ML estimates for materials that may not exist:

When K2CdZn2S4 (C2/m) is calculated with ML-r2SCAN+rVV10, the isochoric specific heat at 298 K is 0.464 J/(g K).